Estimated by a model fitted to DFT

compound  space group  case  functional  remark  result
wurtzite GaN  -  one Cl atom in place of a host N atom and one Ca atom in place of a host Ga atom on neighbouring sites  estimated HSE06  -  binding energy (positive if they attract) (Ca_Ga(-1) + Cl_N(+2) → Ca_Ga–Cl_N(+1)) 1.3 eV
zinc-blende InP  -  single Ca atom replacing In next to an interstitial H atom  ML-estimated HSE06  -  pair binding energy (Ca_In(-1) + H_i(+1) → Ca_In–H_i(0)) 0.75 eV
β-Ga2O3  -  nearest-neighbour pair of Sn substituting for Ga and N at a site normally held by O  ML-predicted HSE06  -  binding energy (Fermi level at the conduction band's bottom) 0.77 eV
rock-salt MgO  -  As-on-Mg substitution and a single N interstitial on neighbouring sites  surrogate HSE06  -  charge-conserving binding energy for As_Mg(+2) + N_i(0) → As_Mg–N_i(+2) 1.88 eV
β-Si3N4  -  C on the Si sublattice and interstitial Fe side by side  ML-estimated HSE06  shallow levels aren't counted  ε(0/-1) − E_V 3.41 eV
hexagonal BN  -  nearest-neighbor pair of an O atom occupying a N site and a Ca_B substitution  surrogate HSE06  -  binding energy (positive if they attract) (Ca_B(0) + O_N(+1) → Ca_B–O_N(+1)) 2.53 eV
θ-Al2O3  -  Fe atom at an interstitial site beside an Al atom at an interstitial site  surrogate HSE06  -  association energy for Al_i(+3) + Fe_i(+2) → Al_i–Fe_i(+5) -2.15 eV
4H-SiC  -  As replacing a C atom next to O replacing a C atom  ML-predicted HSE06  -  binding energy (attraction positive) for As_C(+1) + O_C(+2) → As_C–O_C(+3) -0.77 eV
fluorite CaF2  -  nearest-neighbor pair of Zr substituting for Ca and an Y atom occupying a Ca site  surrogate HSE06  shallow levels aren't counted  0/-1 charge-state transition energy above the VBM 8.79 eV
zinc-blende GaAs  -  V_Ga-Cl_i pair  ML-predicted HSE06  -  reaction energy gain for v_Ga(-1) + Cl_i(+1) → v_Ga–Cl_i(0) 1.8 eV
rutile TiO2  -  Ga_Ti substitution paired with substitutional Mo on the Ti sublattice  ML-estimated HSE06  -  neutral-state association energy 2.72 eV
In2O3  Ia-3  Cd_In + V_In complex, q = -4, bixbyite  surrogate r2SCAN  -  migration barrier 2.08 eV
orthorhombic Si2N2O  -  Ge_Si-N_O complex  ML-estimated HSE06  -  energy released by the reaction Ge_Si(-2) + N_O(-1) → Ge_Si–N_O(-3) -1.01 eV
monoclinic ZrO2  P21/c  nearest-neighbour pair of one Hf atom in place of a host Zr atom and one Mn atom in an interstitial position  surrogate HSE06  -  association energy for Hf_Zr(0) + Mn_i(+1) → Hf_Zr–Mn_i(+1) 0.05 eV
Hf0.5Zr0.5O2 in hafnia's polar orthorhombic form, with Hf and Zr in alternate (001) planes  -  nearest-neighbour configuration of Ga at a site normally held by Zr and Ta substituting for Hf  ML-HSE06  -  binding energy (positive if they attract) (Fermi level at the conduction band's bottom) -0.69 eV
LaAlO3  -  N interstitial in the -3 charge state, rhombohedral  surrogate HSE06  -  activation energy for migration 1.7 eV
diamond cubic Si  Fd-3m  one Ni atom in an interstitial position and one Mg atom in place of a host Si atom on neighbouring sites  estimated HSE06  shallow levels aren't counted  transition level above valence band (+1/0) 0.11 eV
argutite (GeO2)  -  complex of Mg on the Ge site and a Cu_i interstitial  ML-estimated HSE06  shallow levels aren't counted  energy of the +1/0 transition above the valence band top 1.01 eV
polar orthorhombic HfO2  -  nearest-neighbour configuration of the W-on-Hf substitution and Ta occupying one Hf site  ML-estimated HSE06  shallow levels aren't counted  0/-1 level, VBM-referenced 4.73 eV
cuprite Cu2O  -  interstitial Hf atoms in charge state +2  surrogate r2SCAN  -  kinetic barrier to long-range diffusion 0.73 eV
tetragonal SrTiO3  I4/mcm  Cu_Ti substitutional defect in the first coordination shell of a single Re atom replacing Sr  ML-estimated HSE06  shallow levels aren't counted  thermodynamic charge transition level (+1/0) from the valence band 1.74 eV
bulk 2H-WS2  -  C on the S sublattice immediately neighbouring a single Te atom replacing S  ML-predicted HSE06  -  fixed-charge binding energy (q = -2) 0.25 eV
molybdenite (MoS2)  P63/mmc  Al on Mo's site next to Se on S's site  ML-predicted HSE06  shallow levels aren't counted  -2/-3 ionization level above the VBM 1.05 eV
Y3Al5O12  Ia-3d  vacancy-mediated As_O (V_O partner), q = +1, garnet  ML-predicted r2SCAN  -  kinetic barrier to long-range diffusion 2.21 eV